Neural-network predictions for real and hypothetical materials (not simulated directly):

Formula, Functional, Remark, Equilibrium wetting angle θeq [°]
interface between Pt (001) and B-terminated ZrB₂ (0001), ML-r2SCAN+rVV10, this method failed a lab check, 7